Task: estimate the ML-hybrid DFT (HSE06) result for Rb₃AlF₆ (R32, no. 155).
Answer: estimated min. direct gap 8.5 eV

Q: What does ML-r²SCAN+rVV10 give for Zn₃CdPoTe₃ (R3m, no. 160)?
A: The estimated min. direct gap is 0.8 eV.

Task: estimate the ML-r²SCAN+U result for Na₂Ca₆Mn₄O₁₅ (Cmmm, no. 65).
Answer: estimated min. direct gap 1.7 eV

Task: estimate the ML-DFT (r2SCAN) result for V₂OF₂ (C2/m, no. 12).
Answer: estimated min. direct gap 1.5 eV

Q: What does ML-hybrid DFT (HSE06) give for CsBeAs (Pnma)?
A: The estimated min. direct gap is 2.4 eV.

Q: What does ML-r²SCAN+rVV10 give for Ge4Te9Ru3S3 (P-1)?
A: The estimated min. direct gap is 0.5 eV.

Q: What does ML-DFT (r2SCAN) give for In₂₈Bi₄SeO₄₇ (P2₁, no. 4)?
A: The estimated min. direct gap is 2.0 eV.

Q: What does ML-r²SCAN+rVV10 give for C20H10Br6O2 (P-1)?
A: The estimated min. direct gap is 2.9 eV.

Task: estimate the ML-hybrid DFT (HSE06) result for Cs₆H₃Br₂Cl (C2/m, no. 12).
Answer: estimated min. direct gap 4.3 eV

Q: What does ML-r²SCAN0 give for LuInO₃ (Pnma, no. 62)?
A: The estimated min. direct gap is 5.1 eV.

Q: What does ML-DFT (r2SCAN) give for Cs2TcF7 (C2/c)?
A: The estimated min. direct gap is 1.4 eV.

Q: What does ML-r²SCAN+U give for RbCuCrF₆ (P1, no. 1)?
A: The estimated min. direct gap is 1.9 eV.